Estimates, from a fitted model

# ML-estimated band gap [eV]
Li3Bi2Br9 | 2.7
ZnCd3Sn4As6P2 | 0.61
NdAsSe | 0.9
Cl₀.₉₇S₀.₀₃ | 2.9
Eu0.85Gd0.15OI | 1.9
orthorhombic TlAg₀.₈₅Cu₀.₁₅S (Pnma, no. 62) | 1.0
orthorhombic AlBO₄Pt (Pnma, no. 62) | 2.9
tetragonal BaNdMn₂O₅ (P4/mmm, no. 123) | 1.5
Fe₂Mo₃S₄.₈O₃.₂ | 0.9
Rb₂La₂Sb₂S₉ | 2.3
Y₀.₈Nd₀.₂OAlS₂ | 3.4
CuGd₀.₀₃Fe₁.₉₇O₄ | 1.6
K₃La₀.₉₉Ce₀.₀₁As₂O₈ | 5.4
KAl₀.₂₅Ga₀.₇₅Te₂ | 1.7
Sn₃As₄ | 0.58
SrNb2As2O11 | 3.3